Values estimated by a neural network for materials that may not exist

Crystal; Symmetry; Method; Remark; Result
monoclinic Au2Sr3As4; C2/m; ML-DFT (r2SCAN); -; bulk modulus 55 GPa
B2O3(01−11)/Pt(001) interface; -; ML-r²SCAN+rVV10; this method failed a lab check; work of separation 0.42 J/m²
(0001) hexagonal Al2Ti surface; P6/mmm; ML-DFT (r2SCAN); -; work function 4.16 eV
75TiO2-25Y2O3 glass (mol%); -; ML-r²SCAN with HSE06's shift; "a learned potential made the glass; this method failed a lab check"; predicted Tauc gap 4.30 eV